# Properties predicted by machine learning

| Crystal | Symmetry | Functional | m_h* [mₑ] |
|---|---|---|---|
| monoclinic H7Mn4O13 | No. 14 | ML-r2SCAN+U | 9.8 |